Crystal, Space group, Functional, Estimated band gap [eV]
C6H6FeNO3P, No. 2, ML-DFT-HSE06, 4.14